{"formula": "Cd2CrSnO6", "sg": "P4/mmm", "xc": "ML-r²SCAN+U", "elastic constant (C12) [GPa]": 129}
{"formula": "orthorhombic Y2Si7", "sg": "Cmmm", "xc": "ML-r²SCAN", "elastic constant (C12) [GPa]": 53}
{"formula": "rhombohedral Sc4AgIn2Si", "sg": "R-3m", "xc": "ML-r²SCAN", "elastic constant (C12) [GPa]": 59}
{"formula": "orthorhombic SrNiIr", "sg": "Imma", "xc": "ML-r²SCAN", "elastic constant (C12) [GPa]": 83}
{"formula": "Mo3Ni2N", "sg": "P4132", "xc": "ML-r²SCAN", "elastic constant (C12) [GPa]": 199}
{"formula": "tetragonal LaCuAg", "sg": "P4/nmm", "xc": "ML-r²SCAN", "elastic constant (C12) [GPa]": 52}
{"formula": "La2AlZn3Si2", "sg": "Cmm2", "xc": "ML-r²SCAN", "elastic constant (C12) [GPa]": 44}
{"formula": "trigonal ZrNb3Co8", "sg": "P3m1", "xc": "ML-r²SCAN", "elastic constant (C12) [GPa]": 148}